crystal  theory  density [g/cm³]
amorphous P29Sb15Se47Te9  an ML model of a learned potential  4.46